Surrogate-model predictions

WC(11-20) [P-6m2]/Ti3AlC(110) [Pm-3m] interface by surrogate r2SCAN+rVV10 → work of separation 5 J/m²
Bi2O2Te(103) [I4/mmm]/NaBr(110) [Fm-3m] interface by surrogate r2SCAN+rVV10 → work of separation 0.38 J/m²
Cmcm Y3Ge4(001) on R-3m GaGeTe(0001) by surrogate r2SCAN+rVV10 (remark: this method failed a lab check: work of separation) → work of separation 0.62 J/m²
Au(110) [Fm-3m]/ScPd3(111) [Pm-3m] interface by surrogate r2SCAN+rVV10 → work of separation 2.83 J/m²
Pt(001) on Ta2O5(110) (B-type pentoxide structure) by surrogate r2SCAN+rVV10 (remark: this method failed a lab check: a work of adhesion's change between two substrates) → work of separation 1.2 J/m²
Al(110) [Fm-3m]/TaSi2(10-10) [P6422] interface by surrogate r2SCAN+rVV10 → work of separation 3.43 J/m²
CuPd(110) bonded to Ti-terminated 211 MAX-type Ti2AlC(0001) by surrogate r2SCAN+rVV10 (remark: this method has passed no lab check, and failed one on pairs that react) → work of separation 4.83 J/m²
Co(100) [Fm-3m]/InSe(0001) [R3m] interface by surrogate r2SCAN+rVV10 (remark: this method failed a lab check: work of separation) → work of separation 1.09 J/m²
Ni3B(010) [Pnma]/SrAgP(0001) [P63/mmc] interface by surrogate r2SCAN+rVV10 (remark: this method failed a lab check: work of separation) → work of separation 2.55 J/m²
R-3 ZnPdF6(01-12) on Pnma La2TiO5(001) by surrogate r2SCAN+rVV10 → work of separation 1.21 J/m²
TiSi2(010) [Cmcm]/C(100) [Fd-3m] interface by surrogate r2SCAN+rVV10 (remark: this method failed a lab check: work of separation) → work of separation 4.9 J/m²
Tl(0001) on WSi2(110) (molybdenum disilicide structure) by surrogate r2SCAN+rVV10 (remark: this method has passed no lab check, and failed one on pairs that react) → work of separation 1.51 J/m²